LaCeO2Br2 (P4mm, no. 99) by ML-r2SCAN+rVV10 => d ln M/d ln V 0.0
C11F15NO (P-1, no. 2) by ML-r2SCAN+rVV10 => electron effective mass for density of states calculations 5 mₑ
Ca3In4 (Cmcm, no. 63) by ML-DFT-r2SCAN => largest principal value of ωp 4.2 eV
Na4Au2SnP (Amm2, no. 38) by ML-r2SCAN shifted to the HSE06 gap + spin-orbit coupling => birefringence in the long-wavelength limit 1.9
Tm3Sb (P42/n) by ML-r2SCAN+rVV10 => Q_LSP (−ε′/ε″) at 633 nm 0.1
calcium fluosilicate (R-3, no. 148), T = 300 K by ML-DFT-r2SCAN => isochoric heat capacity Cv 2.3 MJ/(m³ K)
hexagonal beryllium (0001)/tetragonal yttrium disilicide (103) by ML-r2SCAN+rVV10 => shortest nearest-neighbor distance across the interface 2.2 angstrom
cadmium monosulfide (F-43m, no. 216), P_S, at the defect's most favorable μ limit by ML-r2SCAN+rVV10 with HSE06 band edges (remark: further charges may be stable) => defect formation energy at the valence band maximum (q = +1) 1.0 eV
GeO2 (Pbcn), (001) surface by ML-DFT-r2SCAN => estimated band gap energy at the crystal face 2.4 eV
Ba2La5Sn4Pd9Pt3 (R-3m, no. 166) by ML-DFT-r2SCAN => Poisson coefficient 0.36
trigonal praseodymium oxyselenide (01-11)/orthorhombic AlGaN2 (010) [wurtzite (10-10)] by ML-r2SCAN+rVV10 => dipole-induced potential shift at the interface -0.8 eV
Ni2PdO4 (Imma) by ML-DFT-r2SCAN => longitudinal acoustic velocity 6.3 km s⁻¹
RbFeSiO4 (P21), at 300 K by ML-r2SCAN+U => phononic thermal diffusivity 0.6 mm²/s
TiPt5W (P4/mmm) by ML-DFT-r2SCAN => Poisson coefficient 0.33
Zn8Ga2Ge (C2/m, no. 12) by ML-DFT-r2SCAN => bulk modulus 70 GPa
Na4RuIrO6 (C2) by ML-DFT-r2SCAN => cohesive energy Ec including the spin-orbit interaction 4.3 eV atom⁻¹